According to ML-r2SCAN+rVV10 with HSE06 band edges, Rh(001) on LiNbO3(11−20) (lithium niobate structure) has an n-SBH of 1.40 eV.

At the ML-r2SCAN meta-GGA level, the (101) surface of Y4AlSn3 in Pmm2 shows a WF of 3.64 eV.

According to ML-r2SCAN+rVV10, NiPS4 in P-1 has an incompressibility of 16.3 GPa.

According to ML-r2SCAN meta-GGA, MgPb2 in Cmmm has a predicted energy gap of 0.00 eV.